Task: estimate the ML-r2SCAN meta-GGA result for potassium lanthanum tetrafluoride [#62].
Answer: density of states effective mass of holes 16 m_e

Task: estimate the ML-r²SCAN+rVV10 result for Ca11H10Cl2N2NiO [#2].
Answer: density of states effective mass of holes 12 m_e

Task: estimate the ML-r2SCAN meta-GGA result for cubic double perovskite Ba2LuOsO6.
Answer: density of states effective mass of holes 2.9 m_e

Task: estimate the ML-r2SCAN meta-GGA result for Sr3EuAsO6 [#167].
Answer: density of states effective mass of holes 8 m_e

Q: What does ML-r2SCAN meta-GGA give for Cs3In(O2)3 [#155]?
A: The density of states effective mass of holes is 14 m_e.

Task: estimate the ML-r²SCAN+rVV10 result for FrLiBr2 [Cmcm].
Answer: density of states effective mass of holes 4 m_e

Task: estimate the ML-r²SCAN+U result for BaGd2CoO5 [#62].
Answer: density of states effective mass of holes 14 m_e

Q: What does ML-r2SCAN meta-GGA give for Na4VO4F [Cc]?
A: The density of states effective mass of holes is 17 m_e.

Task: estimate the ML-r²SCAN+U+rVV10 result for Rb4VPbBr4Cl8 [#166].
Answer: density of states effective mass of holes 3.0 m_e

Q: What does ML-r²SCAN+U give for La2CoTeO6 [#225]?
A: The density of states effective mass of holes is 3.2 m_e.

Task: estimate the ML-r²SCAN+rVV10 result for Hg3Te2S [#22].
Answer: density of states effective mass of holes 1.0 m_e

Q: What does ML-r2SCAN meta-GGA give for BeTiF6 [C2/m]?
A: The density of states effective mass of holes is 10 m_e.

Task: estimate the ML-r²SCAN+rVV10 result for Ra2Se3S [#1].
Answer: density of states effective mass of holes 3.3 m_e

Task: estimate the ML-r²SCAN+U result for Cr2(RuO4)3 [P21/c].
Answer: density of states effective mass of holes 6 m_e

Task: estimate the ML-r2SCAN meta-GGA result for Sc2MgPtO6 [#14].
Answer: density of states effective mass of holes 3.1 m_e

Task: estimate the ML-r2SCAN meta-GGA result for InTa(PO4)2(SO4) [#9].
Answer: density of states effective mass of holes 7 m_e

Q: What does ML-r²SCAN+rVV10 give for C10H20CuN2O4 [#1]?
A: The density of states effective mass of holes is 12 m_e.

Task: estimate the ML-r2SCAN meta-GGA result for Na2CoLiF6 [#225].
Answer: density of states effective mass of holes 22 m_e

Q: What does ML-r2SCAN meta-GGA give for barium hexafluoropalladate(IV) [#166]?
A: The density of states effective mass of holes is 10 m_e.

Q: What does ML-r²SCAN+rVV10 give for Sr6In5Sn3As4P [#11]?
A: The density of states effective mass of holes is 0.7 m_e.

Q: What does ML-r2SCAN meta-GGA give for SrAl2TeO6 [#15]?
A: The density of states effective mass of holes is 10 m_e.

Q: What does ML-r²SCAN+rVV10 give for Sc2SiAt2 [#166]?
A: The density of states effective mass of holes is 1.3 m_e.

Task: estimate the ML-r2SCAN meta-GGA result for Li2MgTa2O7 [#139].
Answer: density of states effective mass of holes 5 m_e

Task: estimate the ML-r2SCAN meta-GGA result for Na2Lu2B2SO10 [#14].
Answer: density of states effective mass of holes 15 m_e

Task: estimate the ML-r2SCAN meta-GGA result for Na2SrPa2O7 [I4/mmm].
Answer: density of states effective mass of holes 4 m_e

Task: estimate the ML-r2SCAN meta-GGA result for yttrium(III) nitride [#12].
Answer: density of states effective mass of holes 1.3 m_e

Q: What does ML-r2SCAN meta-GGA give for KBeAs [#194]?
A: The density of states effective mass of holes is 1.6 m_e.

Task: estimate the ML-r²SCAN+U result for LaHf(PO4)2 [C2].
Answer: density of states effective mass of holes 12 m_e

Task: estimate the ML-r2SCAN meta-GGA result for Mg2Sc2O5 [#113].
Answer: density of states effective mass of holes 5 m_e

Task: estimate the ML-r²SCAN+rVV10 result for Rb3BeCl5 [I4/mcm].
Answer: density of states effective mass of holes 7 m_e

Task: estimate the ML-r²SCAN+rVV10 result for C10H8CdClBr3O2 [#2].
Answer: density of states effective mass of holes 7 m_e

Q: What does ML-r²SCAN+rVV10 give for K3Ti3Bi3PdS2O17 [P21/c]?
A: The density of states effective mass of holes is 7 m_e.